Machine-learning estimates, not calculations

Im-3m Li(111) on P-3m1 BaMg2Sb2(0001) by estimated r²SCAN+rVV10 (remark: this method failed a lab check: work of separation) => work of separation per unit area 1.24 J/m²
P-6m2 WC(10-10) on Pm-3m SrZrO3(100) by estimated r²SCAN+rVV10 (remark: this method failed a lab check: work of separation) => work of separation per unit area 1.16 J/m²
dysprosium dihydride (111) on top of PrMg2(111) by estimated r²SCAN+rVV10 => work of separation per unit area 1.44 J/m²
Ti2AlC(0001) on top of praseodymium bromide (11-20) by estimated r²SCAN+rVV10 (remark: this method failed a lab check: work of separation) => work of separation per unit area 1.27 J/m²
Fm-3m TiC(100) on P63/mmc Zr(10-10) by estimated r²SCAN+rVV10 => work of separation per unit area 3.28 J/m²
CuAl(001) on top of trinickel diselenide (01-12) by estimated r²SCAN+rVV10 => work of separation per unit area 1.79 J/m²
BaMoO3(100) on top of titanium disilicide (010) [Cmcm] by estimated r²SCAN+rVV10 => work of separation per unit area 2.9 J/m²
Nb5Te4(100) on top of sodium(110) by estimated r²SCAN+rVV10 => work of separation per unit area 0.48 J/m²
I4/m Ti5Se4(110) on I-4 BAsO4(100) by estimated r²SCAN+rVV10 (remark: this method failed a lab check: work of separation) => work of separation per unit area 0.66 J/m²
gallium arsenide (110) on top of titanium trisulfide (001) by estimated r²SCAN+rVV10 => work of separation per unit area 0.23 J/m²
Fm-3m LaMg3(100) on Fd-3m Si(100) by estimated r²SCAN+rVV10 (remark: this method failed a lab check: work of separation) => work of separation per unit area 2.62 J/m²
Pm-3m ZrRh3(110) on Pm-3m SrMnO3(110) by estimated r²SCAN+rVV10 (remark: this method failed a lab check: work of separation) => work of separation per unit area 2.86 J/m²
AuSn(10-11) on top of indium antimonide (100) by estimated r²SCAN+rVV10 (remark: this method failed a lab check: work of separation) => work of separation per unit area 1.17 J/m²
platinum digermanide (101) on top of silver iodide (110) by estimated r²SCAN+rVV10 (remark: this method failed a lab check: work of separation) => work of separation per unit area 0.67 J/m²
copper(100) on top of NaHoS2(10-14) by estimated r²SCAN+rVV10 (remark: this method failed a lab check: work of separation) => work of separation per unit area 1.18 J/m²
aluminum(111) bonded to tantalum pentoxide (110) (B-type pentoxide structure) by estimated r²SCAN+rVV10 (remark: this method failed a lab check: a work of adhesion's change between two substrates) => interface separation energy 1.19 J/m²
R-3m PtCoO2(0001) on Pnma IrGe(101) by estimated r²SCAN+rVV10 => work of separation per unit area 4.81 J/m²
palladium diarsenide (110) on top of silver indium selenide (110) by estimated r²SCAN+rVV10 (remark: this method failed a lab check: work of separation) => work of separation per unit area 0.98 J/m²
Pm-3m ErMg(100) on Fm-3m TbAs(100) by estimated r²SCAN+rVV10 => work of separation per unit area 2.26 J/m²
Nb3B4(001) on top of thorium monotelluride (110) by estimated r²SCAN+rVV10 => work of separation per unit area 2.77 J/m²
tin(101) on top of ruthenium(10-10) by estimated r²SCAN+rVV10 => work of separation per unit area 3.43 J/m²
thorium oxytelluride (001) on top of Ba2ZrO4(001) by estimated r²SCAN+rVV10 => work of separation per unit area 0.39 J/m²
F-43m InAs(110) on I-42m Cu2CdGeTe4(001) by estimated r²SCAN+rVV10 => work of separation per unit area 0.47 J/m²
lanthanum monosulfide (100) on top of dimolybdenum boride (101) by estimated r²SCAN+rVV10 => work of separation per unit area 2.14 J/m²
thorium monoselenide (100) on top of zinc telluride (100) by estimated r²SCAN+rVV10 (remark: this method failed a lab check: work of separation) => work of separation per unit area 1.14 J/m²
R-3m Ba3Nb2O8(0001) on P3121 BaZnO2(0001) by estimated r²SCAN+rVV10 => work of separation per unit area 1.18 J/m²
Fd-3m La2Zr2O7(110) on P21/c LaTaO4(100) by estimated r²SCAN+rVV10 => work of separation per unit area 1.29 J/m²
silver subfluoride (10-10) on top of germanium selenide (100) by estimated r²SCAN+rVV10 (remark: this method failed a lab check: work of separation) => work of separation per unit area 0.79 J/m²
Co2MnAl(111) on top of Co2FeAl(111) by estimated r²SCAN+rVV10 => work of separation per unit area 6.4 J/m²
Im-3m V(100) on P-3m1 Ta2C(01-11) by estimated r²SCAN+rVV10 => work of separation per unit area 4.71 J/m²
Sr4P2O(001) on top of cubic carbon(110) by estimated r²SCAN+rVV10 => work of separation per unit area 1.06 J/m²
titanium nitride (001) bonded to vanadium pentoxide (001) (shcherbinaite structure) by estimated r²SCAN+rVV10 (remark: this method failed a lab check: a work of adhesion's change between two substrates) => interface separation energy 1.27 J/m²